Formula & Symmetry & Case & Theory & Remark & Ionization potential [eV] \\
\hline
(01$\bar{1}$2)-oriented HgTmS$_2$ surface & R$\bar{3}$m, No. 166 & from the bulk band edges & ML-r2SCAN+rVV10 & 4f levels left out & 5.79 \\
(10$\bar{3}$)-oriented BeSiSn$_2$O$_7$ surface & P2$_1$, No. 4 & from the bulk band edges & ML-hybrid DFT (HSE06) & - & 8.99 \\
LiAlSeS & I212121 & (210) surface, from the bulk band edges & ML-DFT (r2SCAN) & - & 6.74 \\
(010)-oriented LiCa$_2$Si$_2$RuO$_8$ surface & Pc, No. 7 & from the bulk band edges & ML-hybrid DFT (HSE06) & - & 5.79 \\